Source of all values: a machine-learned model estimating the named method's output, not calculations or measurements. Some random noise has been added.

Note that the surrogate HSE06 binding energy (separated minus paired, all defects neutral) for substitutional Y on the Ca site directly beside the W_Ca substitutional defect in CaF2 (Fm-3m) is 0.1 eV.
Method: surrogate HSE06; property: pair binding strength (energy by which the neutral pair lies below its separate neutral constituents); structure: Cr at an interstitial site next to the Li_i defect in zinc-blende InP; value: about 0.96 eV.
The predicted pair stabilization energy (energy saved by combining two neutral defects into a neutral complex) for the nearest-neighbour pair of a single vanadium atom replacing Al and one Au atom in an interstitial position in wurtzite AlN, using surrogate HSE06, is 3.5 eV.
[surrogate HSE06] The pair stabilization energy (energy saved by combining two neutral defects into a neutral complex) for the Be-on-N substitution and a single O vacancy side by side in Si2N2O (Cmc21) is 2.1 eV.
In surrogate HSE06, the binding energy (cost of moving the two defects far apart, all species neutral) associated with the 1NN complex of Nb at a site normally held by B with the Ca_B substitutional defect in bulk hexagonal BN is 5.21 eV.
We report the surrogate HSE06 binding energy (cost of moving the two defects far apart, all species neutral) for H substituting for C directly beside one Re atom in place of a host Si atom in 3C-SiC as 1.8 eV.
According to surrogate HSE06, the neutral binding energy (referenced to the two isolated neutral defects, positive if pairing is favoured) for the Sc interstitial adjacent to the N-on-O substitution in quartz-type GeO2 equals 4.4 eV.
Checked the surrogate HSE06 neutral-state binding energy for the 1NN complex of interstitial S with Li at an interstitial site in α-quartz SiO2 and got 4.01 eV.
Surrogate HSE06 puts the pair binding energy (energy of the isolated neutral defects minus that of the neutral pair) for the Sb_O substitutional defect and one H atom in an interstitial position on neighbouring sites in La2O3 (P-3m1) at 3.4 eV.
With the surrogate HSE06 functional, the binding energy (cost of moving the two defects far apart, all species neutral) for the first-neighbour pair formed by Cl at an interstitial site and Mo at a site normally held by Ce in CeO2 works out to about 0.92 eV.
Using surrogate HSE06, we find that the neutral-pair binding energy for a complex of W on the Ca sublattice and a vacancy left by a missing F atom at nearest-neighbour separation in fluorite CaF2 is -0.90 eV.
The surrogate HSE06 functional places the defect-pair binding energy for a single Sn atom replacing Si next to Pt substituting for Si in β-Si3N4 (remark: all defects neutral) at 0.85 eV.
The surrogate HSE06 value of the defect-pair binding energy for one Mg atom in place of a host C atom adjacent to Na occupying one C site in C (Fd-3m) (remark: all defects neutral) is about 4.4 eV.
With surrogate HSE06, the binding energy (separated minus paired, all defects neutral) for monolayer MoTe2 containing P substituting for Te and one Ni atom adsorbed on the sheet as nearest neighbours is 0.9 eV.
Modelling an extra Ti atom between lattice sites and Cl on the S sublattice side by side in bulk 2H-MoS2 with surrogate HSE06, one finds that the neutral binding energy (referenced to the two isolated neutral defects, positive if pairing is favoured) is 0.33 eV.
Here the pair binding strength (energy by which the neutral pair lies below its separate neutral constituents) for Co at a site normally held by Sr as a nearest neighbour of Mo occupying one Ti site in SrTiO3 is given by surrogate HSE06 as 3.0 eV.
Within surrogate HSE06, the pair dissociation energy (energy needed to split the neutral pair into isolated neutral defects) for the 1NN complex of one Ag atom in an interstitial position with a single Li interstitial in α-Al2O3 comes to 0.3 eV.
If surrogate HSE06 is used for the first-neighbour pair formed by Si substituting for La and the Si-on-O substitution in La2O3, the resulting pair dissociation energy (energy needed to split the neutral pair into isolated neutral defects) is about 3.8 eV.
